Machine-learning estimates, not calculations

{"formula": "P-3m1 Ti2O(01-11) on Fm-3m Rh2P(100)", "xc": "surrogate r2SCAN+rVV10", "W_sep [J/m2]": 4.64}
{"formula": "Fd-3m ZrW2(111) on Pm-3m YMg(110)", "xc": "surrogate r2SCAN+rVV10", "W_sep [J/m2]": 3.48}
{"formula": "C15 LuIr₂(100)/spinel MgIn₂S₄(100)", "xc": "surrogate r2SCAN+rVV10", "remark": "this method failed a lab check: work of separation", "W_sep [J/m2]": 2.6}
{"formula": "hexagonal ZrNi₃(101̄0)/tetragonal AgAlS₂(101)", "xc": "surrogate r2SCAN+rVV10", "remark": "this method failed a lab check: work of separation", "W_sep [J/m2]": 2.12}
{"formula": "rhombohedral CuRhO₂(011̄2)/cubic Li₂S(110)", "xc": "surrogate r2SCAN+rVV10", "W_sep [J/m2]": 0.99}
{"formula": "P63/mmc NiAs(10-11) on Fm-3m Pt(110)", "xc": "surrogate r2SCAN+rVV10", "W_sep [J/m2]": 3.31}
{"formula": "α-NdB₃O₆(101̄)/orthorhombic AgCuS(010)", "xc": "surrogate r2SCAN+rVV10", "W_sep [J/m2]": 0.45}
{"formula": "cubic InP(110)/rhombohedral CuAlO₂(011̄2)", "xc": "surrogate r2SCAN+rVV10", "W_sep [J/m2]": 0.83}
{"formula": "P63/mmc V2GaC(0001) on P6/mmm YB2(10-11)", "xc": "surrogate r2SCAN+rVV10", "W_sep [J/m2]": 3.77}
{"formula": "α-MoGe₂(101)/orthorhombic IrGe(011)", "xc": "surrogate r2SCAN+rVV10", "W_sep [J/m2]": 3.19}
{"formula": "hexagonal ZrB₂(101̄1)/tetragonal CoGa₃(001)", "xc": "surrogate r2SCAN+rVV10", "W_sep [J/m2]": 3.2}
{"formula": "TaN(101̄0) (P6̄m2)/cubic SiC₂N₄(100)", "xc": "surrogate r2SCAN+rVV10", "remark": "this method failed a lab check: work of separation", "W_sep [J/m2]": 1.42}